Estimated by a model fitted to DFT

Task: estimate the ML-predicted HSE06 result for the O_C-Li_i complex in 4H-SiC.
Answer: binding energy (positive if they attract) (O_C(0) + Li_i(+1) + e⁻ → O_C–Li_i(0)) 1.43 eV

Q: What does ML-predicted HSE06 give for the nearest-neighbour pair of Sc occupying one Al site and substitutional Ga on the N site in wurtzite AlN [P63mc]?
A: The binding energy of the pair in charge state +4 is 0.53 eV.

Q: What does estimated HSE06 give for In occupying one Be site and the Cu_Be substitutional defect on neighbouring sites in wurtzite BeO?
A: The binding energy (positive if they attract) (between neutral defects) is 4.52 eV.

Task: estimate the ML-estimated HSE06 result for the Ag_Zr-V_O complex in zircon, ZrSiO4.
Answer: binding energy (positive if they attract) (Ag_Zr(-2) + v_O(+2) → Ag_Zr–v_O(0)) 2.38 eV

Q: What does ML-HSE06 give for As occupying one O site paired with a single Na atom replacing Sn at nearest-neighbour distance in alpha-SnO [P4/nmm]?
A: The energy gain upon As_O(-1) + Na_Sn(-1) + 2 h⁺ → As_O–Na_Sn(0) is 0.64 eV.

Q: What does estimated HSE06 give for K on Zr's site next to interstitial Be in HfZrO4 [Pc] (an ordered alloy)?
A: The energy released by the reaction K_Zr(+1) + Be_i(+2) → K_Zr–Be_i(+3) is 0.12 eV.

Q: What does ML-HSE06 give for the nearest-neighbour pair of Mg at a site normally held by C and the Cu-on-C substitution in C [Fd-3m]?
A: The binding energy (positive if they attract) (Cu_C(0) + Mg_C(0) → Cu_C–Mg_C(0)) is 6.77 eV.

Q: What does ML-predicted HSE06 give for a nearest-neighbor pair of zirconium replacing a germanium atom and substitutional nitrogen on the oxygen sublattice in quartz-type GeO2?
A: The binding energy (positive if they attract) (N_O(+1) + Zr_Ge(0) → N_O–Zr_Ge(+1)) is 0.07 eV.

Q: What does ML-HSE06 give for Ge on Ga's site next to interstitial Ga in β-Ga2O3 [C2/m]?
A: The binding energy in the neutral charge state is 0.22 eV.

Task: estimate the estimated HSE06 result for interstitial beryllium paired with interstitial beryllium in wurtzite ZnO.
Answer: complex binding energy, Be_i(+2) + Be_i(+2) + 2 e⁻ → Be_i–Be_i(+2) -0.51 eV

Q: What does ML-predicted HSE06 give for the Te_O-H_i pair in α-Al2O3?
A: The binding energy (positive if they attract) (Te_O(0) + H_i(+1) → Te_O–H_i(+1)) is 0.72 eV.

Task: estimate the surrogate HSE06 result for rhenium substituting for tungsten next to tantalum substituting for tungsten in bulk 2H-WS2.
Answer: complex binding energy for total charge 0 0.43 eV

Q: What does ML-estimated HSE06 give for the Mg-on-Ga substitution paired with substitutional Ba on the In site at nearest-neighbour distance in crystalline InGaZnO4, with Ga and Zn ordered in rows?
A: The binding energy for Ba_In(+1) + Mg_Ga(+1) → Ba_In–Mg_Ga(+2) is 0.31 eV.

Q: What does surrogate HSE06 give for the Mo_B-W_B complex in c-BN?
A: The association energy for Mo_B(0) + W_B(+1) → Mo_B–W_B(+1) is 1.29 eV.

Q: What does surrogate HSE06 give for the first-neighbour pair formed by Fe occupying one Hf site and the Mg_Hf substitutional defect in ferroelectric orthorhombic HfO2?
A: The neutral complex dissociation energy is 0.8 eV.

Task: estimate the estimated HSE06 result for Ca on Ti's site next to Ga on Ti's site in anatase TiO2.
Answer: binding energy of the complex formed via Ca_Ti(-2) + Ga_Ti(-1) → Ca_Ti–Ga_Ti(-3) -0.12 eV